Machine-learning estimates, not calculations

| Formula | System | Method | Remark | Result |
|---|---|---|---|---|
| monoclinic hafnium dioxide | complex formed by As on the Hf site and F on the O site | ML-estimated HSE06 | shallow levels aren't counted | (0/+2) transition level above the valence band 3.01 eV |
| zinc blende SiGe | complex formed by a vacancy on the Ge sublattice and the K interstitial, chemically ordered alloy | surrogate HSE06 | shallow levels aren't counted | (0/+1) donor level above the valence band 0.13 eV |
| bixbyite indium sesquioxide | complex formed by Fe on the In site and Fe on the In site | ML-estimated HSE06 | shallow levels aren't counted | (0/+1) donor level above the valence band 0.59 eV |
| cassiterite (stannic oxide) | complex formed by C on the O site and a vacancy on the Sn sublattice | ML-HSE06 | shallow levels aren't counted | (−1/0) acceptor level above the valence band 2.71 eV |